GeRuO3 (space group C2/c), neutral Ru vacancy, Ru-rich
functional: ML-DFT-r2SCAN
E_f: 0.0 eV

BaMnV2O7 (space group Pnma), neutral Ba vacancy, Ba-rich
functional: ML-DFT-r2SCAN
E_f: 8.2 eV

GaRhBa (space group P-62m), neutral V_Rh defect, Rh-rich
functional: ML-DFT-r2SCAN
E_f: 0.9 eV

VFePt2 (space group P4/mmm), neutral Pt vacancy, Pt-rich
functional: ML-DFT-r2SCAN
E_f: 2.8 eV

MgMo (space group Pm-3m), neutral V_Mo defect, Mo-rich
functional: ML-DFT-r2SCAN
E_f: 1.0 eV

CuCa2O3 (space group Immm), neutral V_O defect, O-rich
functional: ML-DFT-r2SCAN
E_f: 2.9 eV

Sc2MgNiO6 (space group P21/c), neutral O vacancy, O-rich
functional: ML-DFT-r2SCAN
E_f: 2.5 eV

Ni3YbGe4B2C (space group I4/mmm), neutral V_Yb defect, Yb-rich
functional: ML-DFT-r2SCAN
E_f: 3.3 eV

CuCoO2 (space group P4/mmm), neutral V_O defect, O-rich
functional: ML-DFT-r2SCAN
E_f: 3.1 eV

Ba3Pd4In2 (space group C2/m), neutral In vacancy, In-rich
functional: ML-DFT-r2SCAN
E_f: 1.7 eV

HfTe2O6 (space group P2_1/c), neutral V_Hf defect, Hf-rich
functional: ML-DFT-r2SCAN
E_f: 15.0 eV

Pa3Y3LaC7 (space group Immm), neutral V_Pa defect, Pa-rich
functional: ML-DFT-r2SCAN
E_f: 4.8 eV